Machine-learning estimates, not calculations

hexagonal BN, defect pair of a substitutional Si impurity at the B site and Ni at an interstitial site by ML-estimated HSE06 hybrid DFT (remark: shallow levels aren't counted) → (2+/1+) level's depth below the conduction band minimum 4.63 eV